None of the values below was calculated or measured; each is a machine-learned estimate of what the named method would yield. Some random noise has been added.

For a layer of RuAl (110) on a substrate of B-ended ZrB2 (0001) (aluminium diboride type) with 9.4 atoms/nm² of O sandwiched between them (remark: this method has passed no lab check, and failed one on pairs that react), surrogate r²SCAN+rVV10 gives the work of separation after relaxation as 1.7 J m-2.
The entry for Na (110) on LaAlO3 (11-20) (rhombohedral perovskite type) with S at a dose of 6.2e14 cm^-2 between them (remark: this method failed a lab check: a work of adhesion's change between two substrates) records the surrogate r²SCAN+rVV10 impurity-modified work of separation as 1.0 J m-2.
The surrogate r²SCAN+rVV10 number for the work of separation of Cu (111) deposited over Mg at a coverage of 0.17 ML on MoO2 (010) (tugarinovite type) (remark: this method has passed no lab check, and failed one on pairs that react) is about 1.3 J m-2.
Going by surrogate r²SCAN+rVV10, the work of separation after relaxation for MoB (112) (α-MoB type) coated with Ag (111), with a sheet density of 1.2e15 Al atoms per cm² at the boundary (remark: this method has passed no lab check, and failed one on pairs that react) should be 2.8 J m-2.
The relaxed work of separation (cost per unit area of detaching the film, with the impurity on the more favourable face) that surrogate r²SCAN+rVV10 assigns to the TiN (001)/La-ended La2SiO5 (010) (X1 oxyorthosilicate type) interface after the addition of 0.19 ML of F (remark: this method failed a lab check: a work of adhesion's change between two substrates) is about 1.7 J m-2.
What does surrogate r2SCAN give for the relaxed work of separation (cost per unit area of detaching the film, with the impurity on the more favourable face) of an interface holding 8.1 atoms of O per square nanometre between Os (0001) and TaN (10-11) (ε-TaN structure) (remark: not checked against measurements)? 1.0 J m-2.
For the relaxed separation energy per unit area of a film of NiAl (110) on Si-ended CoSi (111) (FeSi type) with N at an areal density of 5.3 nm^-2 at the interface (remark: this method has passed no lab check, and failed one on pairs that react), surrogate r²SCAN+rVV10 yields 2.5 J m-2.
